Ca3Te2O in I4/mmm, No. 139, at 300 K by ML-r²SCAN+rVV10 -> monoisotopic lattice thermal conductivity 3.4 W/mK
BaSr2Cu2Sc2O5S2 in I4/mmm, No. 139, at 300 K by ML-DFT (r2SCAN) -> monoisotopic lattice thermal conductivity 1.55 W/mK
GeTe2 in I4_1/acd, No. 142, at 300 K by ML-r²SCAN+rVV10 -> monoisotopic lattice thermal conductivity 0.65 W/mK
Lu4Mn4Fe2Cu4O15 in R-3, No. 148, at 300 K by ML-r²SCAN+U -> monoisotopic lattice thermal conductivity 2.40 W/mK
Cs2NbTe3 in Cmcm, No. 63, at 300 K by ML-r²SCAN+rVV10 -> monoisotopic lattice thermal conductivity 0.49 W/mK
AmTe2O5Br in I4/mmm, No. 139, at 300 K by ML-DFT (r2SCAN) -> monoisotopic lattice thermal conductivity 2.07 W/mK
(SF3)(BF4) in P2_1/m, No. 11, at 300 K by ML-r²SCAN+rVV10 -> monoisotopic lattice thermal conductivity 0.83 W/mK
SrZnB2O5 in C2, No. 5, temperature: 300 by ML-DFT (r2SCAN) -> isotopically pure average lattice thermal conductivity at 300 K (r2SCAN, BTE) 3.03 W/mK